- Ti3Al(0001) deposited on HfTe2(0001): ML-r2SCAN+rVV10 (remark: this method failed a lab check) ideal work of separation 1.4 J/m²
- monoclinic Ti2Nb5Mo4 [C2/m]: ML-DFT (r2SCAN) incompressibility 187 GPa
- hexagonal Co3Ni2Ge3B [P63/mcm]: ML-DFT (r2SCAN) incompressibility 184 GPa
- trigonal ordered Ba0.5Ca0.5PdP(10-10) [P-3m1]: ML-DFT (r2SCAN) surface energy σ 1.0 J/m²
- amorphous Ge44Se39Sb17: ML-r2SCAN with HSE06's shift (remark: a learned potential made the glass; this method failed a lab check) estimated Tauc gap energy E_T 0.6 eV
- Cu3Ti2Ta2O12 [Pn-3]: ML-r2SCAN+U average electron effective mass 2.0 m0
- CaPdP2O7 [Imma], Pd on Ca's site, in the growth that favours it most: ML-r2SCAN with HSE06 band edges (remark: further charges may be stable) energy of defect formation with the Fermi level at the gap centre 0.5 eV
- tetragonal TlGa3As4 [I-42m], point defect Ge(As), in the growth that favours it most: ML-r2SCAN with HSE06 band edges (remark: further charges may be stable) energy of defect formation with the Fermi level at the gap centre 0.6 eV
- orthorhombic V12CuAl3 [Pmmm]: ML-DFT (r2SCAN) incompressibility 151 GPa
- a-Ge34As16Se50: ML-r2SCAN+rVV10 (remark: a learned potential made the glass) elastic modulus (E) 24 GPa
- tetragonal KLi2Al3O6(112) [I-4m2]: ML-DFT (r2SCAN) IP 4.7 eV
- amorphous 63HfO2·22ZrO2·15SiO2: ML-r2SCAN+rVV10 (remark: a learned potential made the glass) ρ 7.5 g/cm^3
- Ta [Im-3m], dilute Te solute: ML-DFT (r2SCAN) heat of solution with respect to the pure elemental solute 0.2 eV
- rhombohedral ZrMo2C2(10-11) [R-3m]: ML-DFT (r2SCAN) vacuum work function 3.5 eV
- TaV3C [Pnma], (101) surface: ML-DFT-PBEsol surface energy σ 3.2 J/m²
- wurtz-stannite Cu2MgSiSe4: ML-r2SCANh estimated band gap 2.1 eV
- PtSc/a-HfO2 gate stack: ML-DFT (r2SCAN) (remark: a learned potential made the glass; this method failed a lab check) WF_eff 3.5 eV
- NbSe2/single-layer BiOI: ML-r2SCAN+rVV10 unrelaxed separation energy per unit area 0.2 J/m²
- hexagonal BaCa2Bi2 [P63mc]: ML-GW (G0W0 from r2SCAN) estimated band gap 1.9 eV
- tetragonal La4SnAs2(110) [I-42d]: ML-RPBE RPBE adsorption energy of H -0.7 eV
- LaPd [P63/mmc]: ML-DFT (r2SCAN) shear modulus G 18 GPa
- monoclinic Mg3In2Br8 [C2/m]: ML-hybrid DFT (HSE06) optical permittivity ε_opt 3.6
- Zn14Ta13S15 [P-4m2]: ML-r2SCAN+D4 enthalpy of formation -0.7 eV/atom
- a-Al8Te41Se51: ML-r2SCAN+D3 (remark: a learned potential made the glass) estimated gap without tail states 1.1 eV